# Surrogate-model predictions for materials that may not exist (not simulated directly)

| Crystal | Symmetry | System | Theory | Result |
|---|---|---|---|---|
| half-Heusler lithium zinc antimonide | - | - | ML-r2SCAN | maximum phonon wavenumber 339 cm⁻¹ |
| VNb2Ge | No. 131 | - | ML-r2SCAN | visible light transmittance of a 10 nm film 17 % |
| Mn(HF2)2 | No. 70 | - | ML-r2SCAN+U | bulk modulus −V(∂P/∂V) 48 GPa |
| MgY8 | No. 139 | (100) surface plane | ML-r2SCAN | directionally averaged tensile surface stress 0.6 N/m |